# Surrogate-model predictions for materials that may not exist (not first-principles results)

ML-DFT (r2SCAN) run on Ra₃V₂O₈ (R3̄m) finished: Debye temperature of the mean phonon frequency = 621 K
ML-DFT (r2SCAN) run on MoZn₅ (P321) finished: Young's modulus = 164 GPa
ML-r2SCAN and r2SCAN+rVV10 run on Cd₅SeS₄ (I4̄m2) finished: ionic permittivity = 3.43
ML-DFT (r2SCAN) run on CaMg₄O₅ (C2/m) finished: Debye temperature of the mean phonon frequency = 701 K
ML-DFT (r2SCAN) run on Ca₆Mg₃Zn₂Ni₁₀ (R3̄m) finished: mean interband ε2 from 800 to 2500 nm = 40.7
ML-DFT (r2SCAN) run on CaZnAsF (P2₁) finished: electron polaron binding = 36 meV
ML-r2SCAN+U run on Sr₄PdPt₃O₁₂ (P6₃cm), at a temperature of 300 K finished: median speed (heat carriers) = 2.45 km/s
ML-DFT (r2SCAN) run on IrAu₂Zn₅ (I4/mmm) finished: elastic constant (C44) = 67.7 GPa